ML-r²SCAN+rVV10 predicts that Cs3Ca2CdH9 (cesium calcium cadmium hydride) (R3, no. 146) has a conduction-band effective mass of 0.8 m_e.

ML-r²SCAN+rVV10 gives C8H6N6CoZn (C2/c, no. 15) a conduction-band effective mass of 25 m_e.

ML-r2SCAN gives AgSmOS (P4/nmm) a conduction-band effective mass of 0.3 m_e.

ML-r²SCAN+rVV10 predicts that C17H13NO4 (Pnnm, no. 58) has a conduction-band effective mass of 7 m_e.